film of Sc on 4H-SiC (0001) | ML-r2SCAN with HSE06 band edges (remark: this method failed a lab check) | Schottky barrier height for electrons: 1.34 eV
film of CaSi on GaN (0001) | ML-r2SCAN with HSE06 band edges (remark: this method failed a lab check) | Schottky barrier height for electrons: 0.43 eV
NiSi on c-BN(110) | ML-r2SCAN with HSE06 band edges (remark: this method failed a lab check) | Schottky barrier height for electrons: 2.81 eV
film of Fe5Si3 on InGaAs2 (001) | ML-r2SCAN with HSE06 band edges (remark: this method failed a lab check) | Schottky barrier height for electrons: -0.05 eV
Nb3Sn on Ge(111) | ML-r2SCAN with HSE06 band edges (remark: this method failed a lab check) | Schottky barrier height for electrons: 0.51 eV
film of La2Ni3 on AlGaAs2 (001) | ML-r2SCAN with HSE06 band edges (remark: this method failed a lab check) | Schottky barrier height for electrons: 0.53 eV
film of ErPt3 on InAlP2 (001) | ML-r2SCAN with HSE06 band edges (remark: this method failed a lab check; 4f levels left out) | Schottky barrier height for electrons: 1.07 eV
film of ZrTe3 on 3C-SiC (001) | ML-r2SCAN with HSE06 band edges (remark: this method failed a lab check) | Schottky barrier height for electrons: 0.20 eV
film of ErBi on diamond (001) | ML-r2SCAN with HSE06 band edges (remark: this method failed a lab check; 4f levels left out) | Schottky barrier height for electrons: 4.37 eV
film of ScNi on α-Ga2O3 (0001) | ML-r2SCAN with HSE06 band edges (remark: this method failed a lab check) | Schottky barrier height for electrons: -0.11 eV
TiS on Si(111), with segregated Mo | ML-r2SCAN with HSE06 band edges (remark: this method failed a lab check) | Schottky barrier height for electrons: 0.35 eV
film of TiPdGe on Ga2AsP (110) | ML-r2SCAN with HSE06 band edges (remark: this method failed a lab check) | Schottky barrier height for electrons: 0.95 eV
film of YGa2 on 6H-SiC (000-1) | ML-r2SCAN with HSE06 band edges (remark: this method failed a lab check) | Schottky barrier height for electrons: 1.78 eV
film of Ni4B3 on ZnTe (001) | ML-r2SCAN with HSE06 band edges (remark: this method failed a lab check) | Schottky barrier height for electrons: 1.23 eV
film of LaTe on Si (001), with segregated Ca | ML-r2SCAN with HSE06 band edges (remark: this method failed a lab check) | Schottky barrier height for electrons: 0.37 eV
film of Eu on AlGaN2 (0001) | ML-r2SCAN with HSE06 band edges (remark: this method failed a lab check) | Schottky barrier height for electrons: 0.67 eV